Learned estimates of DFT results (not first-principles results)

Sb5WAuIO10 (Pc) by ML-HSE06 with spin-orbit coupling → estimated band gap 0.91 eV
(001)-oriented SeO2 surface (P4_12_12), from the bulk band edges by ML-r2SCAN → VBM depth below vacuum 7.31 eV
Sr2Zn2CoCu6As6 (Pnma) by ML-r2SCAN → estimated band gap 0.00 eV
BiIn3 (P4/nmm) by ML-r2SCAN → estimated band gap 0.00 eV
Fm-3m PtSn2(111) on C2/m MgV2O6(001) by ML-r2SCAN+rVV10 (remark: this method failed a lab check) → work per unit area to separate the interface into two free surfaces 0.43 J m-2
ordered Hg0.125Cd0.875Te (F-43m), Te-site O (O_Te), growth conditions giving the lowest defect formation energy by ML-r2SCAN+rVV10 with HSE06 band edges (remark: further charges may be stable) → midgap formation energy 1.48 eV
non-crystalline silicon lanthanum oxynitride (Si0.94La0.06O1.558N0.275) by ML-HSE06 (remark: a learned potential made the glass) → estimated E_g (with band tails) 4.82 eV
Ge0.03125Si0.96875–GaP0.1875As0.8125 heterointerface, coherently strained to (001)-oriented GaP by ML-HSE06 + SOC (remark: this method failed a lab check) → band offset CBM(GaAs0.8125P0.1875) − CBM(Si0.96875Ge0.03125) 0.55 eV